Please note that all values here are machine-learned estimates of the indicated method's results, not actual calculations or measurements. Some random noise has been added.

We consider one Cl atom in an interstitial position sitting between the VIr3 (relaxed from COD 1538096) film and the Ge(001) surface (remark: an idealized interface), for which the estimated r2SCAN dopant segregation energy (positive if the dopant prefers the semiconductor interior to every interface site) is about -2.1 eV.
For a single C atom replacing Zn as a nearest neighbour of the Li interstitial in zinc-blende ZnSe, the pair dissociation energy (energy needed to split the neutral pair into isolated neutral defects) expected from estimated HSE06 is about 0.9 eV.
Within the estimated HSE06 approximation, the binding energy (cost of moving the two defects far apart, all species neutral) for the 1NN complex of the Ni interstitial with S at a site normally held by Ge in SiGe takes the value 1.2 eV.
For an interstitial Ti atom with Cu at an interstitial site as its nearest neighbour in Ge (Fd-3m), we find the estimated HSE06 neutral-pair binding energy (positive when the pair is more stable than its separate neutral parts) to be about 1.1 eV.
As for SiGe, ordered as zinc blende (the real alloy is random) with one Al atom in place of a host Si atom sitting right next to an empty Si lattice site, the pair binding energy (neutral charge states, negative if unbound) with estimated HSE06 comes out at 0.5 eV.
Evaluating the interface segregation energy (lowest-energy interface site minus semiconductor bulk site) for the N_i defect where HfSi2 (C49) meets Ge(001) (remark: an idealized interface) with estimated r2SCAN gives -3.2 eV.
If you need the interfacial segregation energy for ScGa on SiGe(110) with the Hf interstitial at the interface (remark: an idealized interface), estimated r2SCAN gives about -2.53 eV.
When the defect in Si made by adding a single Zn interstitial to a complex of one vacancy and one Se on adjoining lattice sites (remark: all defects neutral) is treated with estimated HSE06, the incremental interstitial binding energy is about 4.80 eV.
The entry for interstitial Mn at the interface that Si(001) forms with amorphous Sc0.9Hf0.1O1.55 (remark: an idealized interface; a learned potential made the glass) records the estimated r2SCAN dopant segregation energy (positive if the dopant prefers the semiconductor interior to every interface site) as -0.2 eV.
Here the relaxed separation work (lower of the values for leaving the impurity on the film or on the substrate) for the interface between La(111) and HfC(001) (rock salt structure) containing C at an areal density of 12.8 nm^-2 (remark: not checked against measurements) is given by estimated r2SCAN as 1.02 J/m².
Checked the estimated HSE06 binding energy for the 1NN complex of a single C interstitial with a substitutional Ca atom in Ge (Fd-3m) (remark: all defects neutral) and got 2.2 eV.
Note that the estimated HSE06 pair stabilization energy (energy saved by combining two neutral defects into a neutral complex) for Sb at a site normally held by Mo and a single Hf atom replacing Te on neighbouring sites in monolayer MoTe2 is 2.0 eV.
With the estimated HSE06 functional, the pairwise binding energy for a vacancy on the O sublattice in Sc2O3 after capturing Hf at an interstitial site (remark: all defects neutral) works out to 1.4 eV.
Estimated r2SCAN predicts the segregation energy (minimum dopant energy over interface sites minus its energy within the semiconductor) for the Se-on-Si substitution where Mo3Ge meets Si(111) (remark: an idealized interface) to be -2.0 eV.
